Mg15Al3FeAg4Sn9 in Cm, No. 8; ML-r²SCAN; modulus of rigidity (G) 24.1 GPa
calcium silicon nitride in P2_1/c, No. 14; ML-r²SCAN; modulus of rigidity (G) 51 GPa
Er2Mn2N3 in C2/m, No. 12; ML-r²SCAN; modulus of rigidity (G) 103 GPa
CaDyPN in P4/nmm, No. 129; ML-r²SCAN; modulus of rigidity (G) 41.4 GPa
ScMnPt2Al2 in P2_1/m, No. 11; ML-r²SCAN; modulus of rigidity (G) 45.2 GPa
barium cadmium niobate in P-3m1, No. 164; ML-r²SCAN; modulus of rigidity (G) 68 GPa
Ti3IrC2 in R-3m, No. 166; ML-r²SCAN; modulus of rigidity (G) 110 GPa
ZrY2PdO6 in P21/c; ML-r²SCAN+U; modulus of rigidity (G) 65 GPa
C8H21NO3Se in P-1, No. 2; ML-r²SCAN+rVV10; modulus of rigidity (G) 5.9 GPa
Zn3Cu5Re6AsSe10 in P-3, No. 147; ML-r²SCAN; modulus of rigidity (G) 33.1 GPa
Ti3FeIr2Ga2Co in P-6m2, No. 187; ML-r²SCAN; modulus of rigidity (G) 80 GPa
AgCo3 in P63/mmc; ML-r²SCAN; modulus of rigidity (G) 62 GPa
Na2Hf3Pd9As3P4 in P21/m; ML-r²SCAN+rVV10; modulus of rigidity (G) 47.6 GPa
BaRh2Ga2 in Fddd, No. 70; ML-r²SCAN+rVV10; modulus of rigidity (G) 30.6 GPa
Ca2LuZr4Se8 in P6_3/mcm, No. 193; ML-r²SCAN; modulus of rigidity (G) 48.0 GPa
ordered Mg0.2Zn0.8Se in Cmc2_1, No. 36; ML-r²SCAN; modulus of rigidity (G) 26.0 GPa